Surrogate-model predictions

Pm-3m ZrRu(111) on Fm-3m Pd(111) was studied in surrogate r2SCAN+rVV10, where its work per unit area to separate the interface into two free surfaces equals 4.37 J m-2.